Values estimated by a neural network for possibly hypothetical materials (not calculations).

We ran ML-r2SCAN on Ca6Ni2Bi in Immm and found that its bulk modulus is 32 GPa.

When germanium diffusion via vacancies in ZnSrGe₂ in P2₁/m, monoclinic (path: the easiest) is calculated with ML-r2SCAN on a learned potential's paths, the migration barrier is 0.6 eV.

When interstitial H in Bi2Si2O7 in C2/m (in the growth that favours it most) is calculated with ML-r2SCAN with HSE06 band edges (remark: further charges may be stable), the formation energy with Fermi level in mid gap is 0.5 eV.

We ran ML-r2SCAN+rVV10 on a HgI₂ (001) (P4₂/nmc)/InSe (0001) (P6₃/mmc) junction, coincidence cell 2 (remark: this method failed a lab check) and found that its work of separation is 0.2 J/m².

We ran ML-PBEsol on PdLa₃Ge₂(201) surface in Pnma, orthorhombic and found that its surface energy is 1.0 J/m2.

We ran ML-r2SCAN on W₆YbS₈(02-21) surface in R-3, rhombohedral and found that its work function is 5.0 eV.

When the Ir (111)/monolayer PtS₂ contact is calculated with ML-r2SCAN+rVV10 with HSE06 band edges (remark: this method failed a lab check), the electron barrier is 1.3 eV.

When NbFrO₂Br₂ in Amm2, orthorhombic is calculated with ML-r2SCAN (remark: without LO-TO splitting), the highest zone-center phonon is 745 cm-1.